Estimated by a model fitted to DFT

AuZn(100) on DyH2(110)
functional: ML-predicted r²SCAN+rVV10
ideal work of separation: 1.99 J m-2

TbAs(100) on RbHoO2(10-11)
functional: ML-predicted r²SCAN+rVV10
remark: this method failed a lab check: work of separation
ideal work of separation: 0.41 J m-2

Ca3SiO(110) on MgPSe3(0001)
functional: ML-predicted r²SCAN+rVV10
ideal work of separation: 1.07 J m-2

AlN(11-20) on SiO2(110) (I-42d)
functional: ML-predicted r²SCAN+rVV10
ideal work of separation: 1.85 J m-2

PdHg(101) on Si2N2O(010)
functional: ML-predicted r²SCAN+rVV10
remark: this method failed a lab check: work of separation
ideal work of separation: 1.26 J m-2

W-terminated WC(0001) (tungsten carbide type)–Al3Sc(111) interface
functional: ML-predicted r²SCAN+rVV10
remark: this method has passed no lab check, and failed one on pairs that react
ideal work of separation: 4.02 J m-2

F-43m LiZnN(110) on P-62m NaO(10-10)
functional: ML-predicted r²SCAN+rVV10
ideal work of separation: 1.37 J m-2

TaN(10-10) (P-6m2) on Hf3Ge(100)
functional: ML-predicted r²SCAN+rVV10
ideal work of separation: 3.49 J m-2

Al(100) on Sr2Nb5O9(001)
functional: ML-predicted r²SCAN+rVV10
ideal work of separation: 1.06 J m-2

Al(111) on YCu5(11-21)
functional: ML-predicted r²SCAN+rVV10
ideal work of separation: 2.9 J m-2

ZrRu(110) on Ta3N5(001)
functional: ML-predicted r²SCAN+rVV10
remark: this method failed a lab check: work of separation
ideal work of separation: 3.22 J m-2

LiPd(10-11) on ScAlCO(01-12)
functional: ML-predicted r²SCAN+rVV10
remark: this method failed a lab check: work of separation
ideal work of separation: 1.55 J m-2